Estimates for ideal, clean interfaces

[ML-estimated r2SCAN+rVV10] Pm-3m NiAl(111) on P4/mmm Sr2Nb5O9(001): work of separation = 1.64 J/m²
[ML-estimated r2SCAN+rVV10] TaGe2(0001)/MoC(11-20) interface: work of separation = 3.76 J/m²
[ML-estimated r2SCAN+rVV10] Sc2C(0001)/LaInO3(110) interface (remark: this method failed a lab check: work of separation): work of separation = 3.49 J/m²
[ML-estimated r2SCAN+rVV10] TiSi2(111) (Fddd)/KCl(100) interface (remark: this method failed a lab check: work of separation): work of separation = 0.27 J/m²
[ML-estimated r2SCAN+rVV10] YCu5(10-10)/Cu(110) interface: work of separation = 3.05 J/m²
[ML-estimated r2SCAN+rVV10] PdGe(101)/ZnCr2O4(110) interface (remark: this method failed a lab check: work of separation): work of separation = 1.57 J/m²
[ML-estimated r2SCAN+rVV10] MgF2(110)/LiH(100) interface: work of separation = 0.66 J/m²
[ML-estimated r2SCAN+rVV10] CaCN2(01-12)/Sm2O2S(0001) interface: work of separation = 0.81 J/m²
[ML-estimated r2SCAN+rVV10] TmAu(111)/SrPd2(111) interface: work of separation = 2.27 J/m²
[ML-estimated r2SCAN+rVV10] Li(111)/NaO(10-10) interface (remark: this method failed a lab check: work of separation): work of separation = 1.24 J/m²
[ML-estimated r2SCAN+rVV10] monoclinic HfZrO4(001) [ferroelectric hafnia (100)]/K3AuO(110) interface: work of separation = 0.61 J/m²
[ML-estimated r2SCAN+rVV10] NiMnSb(111)/HfB2(11-20) interface: work of separation = 3.48 J/m²
[ML-estimated r2SCAN+rVV10] LaRh(111)/TaP(001) interface: work of separation = 3.28 J/m²
[ML-estimated r2SCAN+rVV10] Im-3m Cr(100) on I4/m Ta4N5(001): work of separation = 3.96 J/m²
[ML-estimated r2SCAN+rVV10] P63/mcm Zr5Al3C(0001) on P-3m1 SrMg2Sb2(0001) (remark: this method failed a lab check: work of separation): work of separation = 2.63 J/m²
[ML-estimated r2SCAN+rVV10] Os(0001)/W2C(010) interface: work of separation = 5.66 J/m²
[ML-estimated r2SCAN+rVV10] Ag3Sn(001)/CaO2H2(0001) interface (remark: this method failed a lab check: work of separation): work of separation = 0.36 J/m²
[ML-estimated r2SCAN+rVV10] Cr3C2(001)/NbB2(10-11) interface: work of separation = 4.03 J/m²
[ML-estimated r2SCAN+rVV10] BaNb4O6(001)/Hf5Te4(110) interface: work of separation = 1.09 J/m²
[ML-estimated r2SCAN+rVV10] LaZn(100)/Sr2In2O5(100) interface (remark: this method failed a lab check: work of separation): work of separation = 3.83 J/m²
[ML-estimated r2SCAN+rVV10] TiAl(101)/MgAl2O4(001) interface (remark: this method failed a lab check: a work of adhesion's change between two substrates): work of separation = 0.82 J/m²
[ML-estimated r2SCAN+rVV10] HfH2(112)/Ti3AlN(110) interface: work of separation = 3.27 J/m²
[ML-estimated r2SCAN+rVV10] Mo(110)/Ti2N(101) interface (remark: this method has passed no lab check, and failed one on pairs that react): work of separation = 3.79 J/m²
[ML-estimated r2SCAN+rVV10] Ni(100)/β-W(110) interface: work of separation = 5.21 J/m²